# Learned estimates of DFT results for possibly hypothetical materials

CaZn$_{2}$As$_{2}$(10-11) on BaS(100) / ML-r2SCAN+rVV10 with HSE06 band edges / VBO (CaZn$_{2}$As$_{2}$ relative to BaS): 2.2 eV
BeSe(110) on MgSiAs$_{2}$(001) / ML-r2SCAN+rVV10 with HSE06 band edges / VBO (BeSe relative to MgSiAs$_{2}$): -1.0 eV
cubic C(111) on ScTaO$_{4}$(010) / ML-r2SCAN+rVV10 with HSE06 band edges / VBO (C relative to ScTaO$_{4}$): 2.7 eV
Ca$_{3}$SnO(100) on LuN(100) / ML-r2SCAN+rVV10 with HSE06 band edges / VBO (Ca$_{3}$SnO relative to LuN): 1.8 eV
F-43m GaP(110) on Pnma Tl2BeF4(100) / ML-r2SCAN+rVV10 with HSE06 band edges / VBO (GaP relative to Tl$_{2}$BeF$_{4}$): 2.3 eV
R-3 ZnPdF6(0001) on F-43m AlP(110) / ML-r2SCAN+rVV10 with HSE06 band edges / VBO (ZnPdF$_{6}$ relative to AlP): -2.5 eV
CaMg$_{2}$As$_{2}$(0001) on NaHoS$_{2}$(0001) / ML-r2SCAN+rVV10 with HSE06 band edges (remark: 4f levels left out) / VBO (CaMg$_{2}$As$_{2}$ relative to NaHoS$_{2}$): 2.0 eV
R-3m RbSmSe2(10-14) on Pm-3m BaSnO3(110) / ML-r2SCAN+rVV10 with HSE06 band edges (remark: 4f levels left out) / VBO (RbSmSe$_{2}$ relative to BaSnO$_{3}$): 2.6 eV
monoclinic BiVO$_{4}$(110) on Si$_{2}$CN$_{4}$(100) / ML-r2SCAN+rVV10 with HSE06 band edges / VBO (BiVO$_{4}$ relative to Si$_{2}$CN$_{4}$): -0.5 eV
Si(110) on Si(111) / ML-r2SCAN+rVV10 with HSE06 band edges / VBO (film relative to the substrate): -0.1 eV
InGaZnO$_{4}$(11-20) on hexagonal CdSe(0001)A / ML-r2SCAN+rVV10 with HSE06 band edges / VBO (InGaZnO$_{4}$ relative to CdSe): -1.4 eV
F-43m GaSb(110) on Pmn21 Ag3AsS4(110) / ML-r2SCAN+rVV10 with HSE06 band edges / VBO (GaSb relative to Ag$_{3}$AsS$_{4}$): 1.2 eV
Ge(110) on InP(110) / ML-r2SCAN+rVV10 with HSE06 band edges / VBO (Ge relative to InP): 1.0 eV
rhombohedral BaTiO$_{3}$(11-20) on RbCl(100) / ML-r2SCAN+rVV10 with HSE06 band edges / VBO (BaTiO$_{3}$ relative to RbCl): 1.0 eV
SrF$_{2}$(111) on Ca$_{2}$Ge(100) / ML-r2SCAN+rVV10 with HSE06 band edges / VBO (SrF$_{2}$ relative to Ca$_{2}$Ge): -7.2 eV
CaMg$_{2}$Sb$_{2}$(10-11) on LaBr$_{3}$(10-11) / ML-r2SCAN+rVV10 with HSE06 band edges / VBO (CaMg$_{2}$Sb$_{2}$ relative to LaBr$_{3}$): 3.5 eV
SrZrN$_{2}$(10-14) on Zn$_{2}$GeO$_{4}$(010) [Imma] [spinel (110)] / ML-r2SCAN+rVV10 with HSE06 band edges / VBO (SrZrN$_{2}$ relative to Zn$_{2}$GeO$_{4}$): 1.8 eV
F-43m SiGe(110) on F-43m ZrCoBi(110) / ML-r2SCAN+rVV10 with HSE06 band edges / VBO (SiGe relative to ZrCoBi): 0.6 eV
TeO$_{3}$(01-12) on AlP(110) / ML-r2SCAN+rVV10 with HSE06 band edges / VBO (TeO$_{3}$ relative to AlP): -2.1 eV
Pmc21 AlInN2(100) [wurtzite (11-20)] on I-42d CuAlS2(110) / ML-r2SCAN+rVV10 with HSE06 band edges / VBO (AlInN$_{2}$ relative to CuAlS$_{2}$): -0.6 eV
cubic GaN(110) on cubic CaTiO$_{3}$(110) / ML-r2SCAN+rVV10 with HSE06 band edges / VBO (GaN relative to CaTiO$_{3}$): 1.4 eV
CuInSe$_{2}$(101) on BeO(10-10) / ML-r2SCAN+rVV10 with HSE06 band edges / VBO (CuInSe$_{2}$ relative to BeO): 3.3 eV
InSe(0001) [P6$_{3}$/mmc] on SrGd$_{2}$O$_{4}$(100) / ML-r2SCAN+rVV10 with HSE06 band edges (remark: 4f levels left out) / VBO (InSe relative to SrGd$_{2}$O$_{4}$): -0.4 eV
trigonal Si$_{3}$N$_{4}$(10-10) on Sr$_{2}$ZnN$_{2}$(001) / ML-r2SCAN+rVV10 with HSE06 band edges / VBO (Si$_{3}$N$_{4}$ relative to Sr$_{2}$ZnN$_{2}$): -1.9 eV